Calculated results with some random noise added

BN in F-43m, empty N lattice site in the first coordination shell of the C_B substitutional defect
functional: approximate HSE06
remark: C_B–v_N can rearrange into a lower defect
location of ε(+1/0) above the valence band edge: 3.83 eV

polar orthorhombic HfO2, V_Hf vacancy
functional: approximate HSE06
remark: the host may rearrange around v_Hf(-1); v_Hf can rearrange into a lower defect
transition level above valence band (-1/-2): 1.97 eV

α-quartz SiO2, P atom occupying a Si site beside As in place of one Si atom
functional: approximate HSE06
remark: the host may rearrange around As_Si–P_Si(0)
transition level for +2/0 relative to the VBM: 3 eV

HfZrO4 in Pc, N occupying one O site with Sr on the Hf sublattice as its nearest neighbour, an ordered alloy
functional: approximate HSE06
remark: the host may rearrange around N_O–Sr_Hf(+6); N_O–Sr_Hf(+6) may not be converged; the host may rearrange around N_O–Sr_Hf(+3)
ε(+6/+3) referenced to the valence band edge: 1.03 eV